Approximate values from a learned model (not calculations)

Compound, Space group, Case, Theory, Result
Sr2ScGaSe5, No. 36, "neutral vacancy on the selenium sublattice, in the selenium-rich limit", ML-r2SCAN+rVV10, formation energy E_f 2.80 eV
NiPd4Pt, P-1, -, ML-r2SCAN, plasma frequency ωp 4.80 eV
La6PtGa2, No. 189, -, ML-r2SCAN, formation energy per atom -0.59 eV/atom
LaScO3 (100) (orthorhombic perovskite structure)–Ga (010) interface, -, -, ML-r2SCAN+rVV10 with HSE06 band edges, n-SBH 2.13 eV